None of the values below was calculated or measured; each is a machine-learned estimate of what the named method would yield. Some random noise has been added.

Going by ML-predicted HSE06, the neutral complex binding energy for a complex of the Mg-on-Ge substitution and one Ta atom in place of a host Ge atom at nearest-neighbour separation in SiGe (F-43m) should be about 1.6 eV.
Here the incremental binding energy (separate cluster and interstitial minus the combined complex, all neutral) for Al at an interstitial site trapped by a cluster of four Be substituted next to a vacancy in Ge (Fd-3m) is given by ML-predicted HSE06 as 3.6 eV.
Density functional theory with ML-predicted HSE06 puts the interstitial binding energy (relative to the existing neutral cluster and a distant neutral interstitial, positive if bound) for interstitial Ti held at a monovacancy with two Al substituted in its first shell in germanium at 2.75 eV.
In the case of the Ag interstitial trapped by the dopant-decorated vacancy Sb2V in silicon, the incremental binding energy (separate cluster and interstitial minus the combined complex, all neutral) from ML-predicted HSE06 is about 3.3 eV.
For a complex of one vacancy and four Mg on adjoining lattice sites in Si with Au at an interstitial site attached (remark: all defects neutral), the incremental interstitial binding energy at the ML-predicted HSE06 level of theory is about 4.26 eV.
Entry for Zr substituting for Si as a nearest neighbour of a single Ba atom replacing Ge in SiGe, ordered as zinc blende (the real alloy is random): ML-predicted HSE06 defect-pair binding energy (all species neutral, positive for attraction) = 2.5 eV.
Method: ML-predicted HSE06; property: incremental interstitial binding energy; structure: an interstitial vanadium atom added to a cluster of four P substituted next to a vacancy in silicon (remark: all defects neutral); value: 2.3 eV.
The ML-predicted HSE06 value of the pair dissociation energy (energy needed to split the neutral pair into isolated neutral defects) for silicon containing the Zn-on-Si substitution and Ag at an interstitial site as nearest neighbours is 2.0 eV.
The ML-predicted HSE06 number for the pairwise binding energy of the Pt_Ge substitutional defect with the Se_Ge substitutional defect as its nearest neighbour in Ge (remark: all defects neutral) is 1.8 eV.
Next is a defect pair in Si with a single Na interstitial next to one Au atom in place of a host Si atom, where ML-predicted HSE06 puts the pair binding strength (energy by which the neutral pair lies below its separate neutral constituents) at 1.3 eV.
Method: ML-predicted HSE06; property: neutral-pair binding energy; structure: the Pt_Ge substitutional defect adjacent to the F_Ge substitutional defect in SiGe, ordered as zinc blende (the real alloy is random); value: 0.92 eV.
The table lists the ML-predicted HSE06 pair binding energy (energy of the isolated neutral defects minus that of the neutral pair) for Re at a site normally held by Ge directly beside one Cu atom in an interstitial position in Ge (Fd-3m) as 1.6 eV.
As for a single Ta interstitial and Ga at a site normally held by Ge in adjacent positions in the Ge (Fd-3m) lattice, the association energy (energy released on pairing, with all species neutral) with ML-predicted HSE06 comes out at about 1.69 eV.
With exchange and correlation described by ML-predicted HSE06, the binding energy (separated minus paired, all defects neutral) for Sc at an interstitial site adjacent to the Na_Si substitutional defect in SiGe (F-43m) is 3.05 eV.
Our ML-predicted HSE06 estimate of the binding energy for Cu substituting for Si adjacent to an interstitial Fe atom in silicon (remark: all defects neutral) is about 1.6 eV.
